* Cs<sub>2</sub>ZnGa<sub>2</sub>Si<sub>2</sub>Se<sub>10</sub> (P1): ML-r2SCAN+rVV10 valence band DOS mass 4.6 mₑ
* Zr<sub>3</sub>Sn<sub>2</sub> (Pnma): ML-r²SCAN absorptive part of the interband relative permittivity at 0.5 eV 54
* Hf<sub>4</sub>CuInC<sub>2</sub> (P-6m2): ML-r²SCAN product of resistivity and electron mean free path along the most favourable axis 11.8 ×10⁻¹⁶ Ω m²
* CaAg2MgF6 (Pmmn): ML-r2SCAN+U shifted to the HSE06 gap optical birefringence (λ → ∞) 0.0078